Neural-network predictions for real and hypothetical materials:

Compound	Theory	Remark	Formation energy per atom [eV per atom]
a-Ni–Co (92 at.% Ni and 8 at.% Co, density 3.050 g/cm³)	ML-r²SCAN+rVV10	a learned potential made the glass	0.3
non-crystalline Hf0.51La0.29Nb0.2Ox	ML-r²SCAN+rVV10	a learned potential made the glass	-3.6
non-crystalline Ga–Ge–Se (14 at.% Ga, 38 at.% Ge and 48 at.% Se)	ML-r²SCAN+rVV10	a learned potential made the glass	-0.2
non-crystalline bismuth aluminum oxide (Al/(Bi+Al) = 0.09)	ML-r²SCAN+rVV10	a learned potential made the glass	-1.5
non-crystalline Sr-Al-B-Zr-O-N (cation ratio Sr:Al:B:Zr = 48:30:16:6, N/(N+O) = 0.22)	ML-r²SCAN+rVV10	a learned potential made the glass	-2.7
non-crystalline Ga0.46Ge0.24W0.22In0.08Ox	ML-r²SCAN+rVV10	a learned potential made the glass	-2.0
amorphous Sb5Te88Se7	ML-r²SCAN+rVV10	a learned potential made the glass	0.1
non-crystalline Zn0.62Ga0.29Al0.09Ox	ML-r²SCAN+rVV10	a learned potential made the glass	-1.9
non-crystalline Al0.63Si0.18Zr0.19Ox	ML-r²SCAN+rVV10	a learned potential made the glass	-3.2
amorphous Fe51Ge16B33	ML-r2SCAN	a learned potential made the glass	0.1
amorphous Sr43Si40Co17 oxynitride with 19% N	ML-r²SCAN+rVV10	a learned potential made the glass	-2.7
non-crystalline In0.58Si0.18Zn0.19Ga0.05Ox	ML-r²SCAN+rVV10	a learned potential made the glass	-2.0
amorphous In69Si31 oxide	ML-r²SCAN+rVV10	a learned potential made the glass	-2.2
non-crystalline Hf-Sc-O-N (cation ratio Hf:Sc = 82:18, N/(N+O) = 0.5)	ML-r²SCAN+rVV10	a learned potential made the glass	-2.7
non-crystalline Sn–Ge–As–Te (6 at.% Sn, 22 at.% Ge, 21 at.% As and 51 at.% Te)	ML-r²SCAN+rVV10	a learned potential made the glass	0.0
non-crystalline Y-Al-O-N (cation ratio Y:Al = 74:26, N/(N+O) = 0.43)	ML-r²SCAN+rVV10	a learned potential made the glass	-2.7